Surrogate-model predictions

compound  theory  remark  ideal work of separation [J/m2]
P6₃/mmc PtSb(10-10) deposited on Pm-3m VTc(111)  surrogate r²SCAN+rVV10  -  3.14
I4₁/amd YSi₂(001) deposited on Pnma NdScO₃(100)  surrogate r²SCAN+rVV10  this method failed a lab check: work of separation  1.21
I4₁/amd Sn(101) deposited on Ia-3 Ho₂O₃(110)  surrogate r²SCAN+rVV10  this method failed a lab check: work of separation  0.89
I4/mmm In(001) deposited on Fd-3m ZnGa₂O₄(110)  surrogate r²SCAN+rVV10  this method failed a lab check: work of separation  1.06
P6₃/mmc Ti₂AlC(0001) deposited on P4₂/mnm CoGa₃(111)  surrogate r²SCAN+rVV10  -  3.9
I4/mmm TiH2(112) on P213 CoSi(100)  surrogate r²SCAN+rVV10  -  2.59
P-6m2 WC(10-11) on P-3m1 SnSe2(0001)  surrogate r²SCAN+rVV10  this method failed a lab check: work of separation  2.49
P4/mbm V3B2(100) on Cmcm CaTi2O4(001)  surrogate r²SCAN+rVV10  -  2.67
Rh(001) on RuB₂(210) (ruthenium diboride type)  surrogate r²SCAN+rVV10  this method has passed no lab check, and failed one on pairs that react  4.45
P4₁2₁2 Ti₅Si₄(100) deposited on R-3m NaHoS₂(0001)  surrogate r²SCAN+rVV10  this method failed a lab check: work of separation  1.06
P42/n Zr3Ge(100) on I-4 Cu2ZnSnS4(100)  surrogate r²SCAN+rVV10  this method failed a lab check: work of separation  3.21
P-6m2 TaN(10-10) on Cmm2 V2MoO8(010)  surrogate r²SCAN+rVV10  this method failed a lab check: work of separation  1.66